Machine-learning estimates, not calculations

| crystal | space group | system | theory | remark | result |
|---|---|---|---|---|---|
| 4H-silicon carbide | P6_3mc | complex formed by the silicon vacancy and a substitutional phosphorus impurity at the silicon site (V_{Si}–P_{Si}) | estimated hybrid DFT (HSE06) | shallow levels aren't counted | trap level E_t − E_v (0/-) 1.85 eV |
| wurtzite GaN | P63mc | As on N's site next to La on Ga's site | ML-hybrid DFT (HSE06) | - | pair binding energy for (As_{N}-La_{Ga})⁺ from As_{N}⁺ + La_{Ga}⁰ (energy released on pairing) 0.08 eV |
| zinc sulfide | F-43m | ruthenium interstitial migration, zinc-blende, +2 charge state | surrogate hybrid DFT (HSE06) | - | migration barrier 1.28 eV |
| 2H-WSe2 | P63/mmc | vacancy of W next to interstitial C | ML-predicted hybrid DFT (HSE06) | shallow levels aren't counted | trap level E_t − E_v (0/-) 0.77 eV |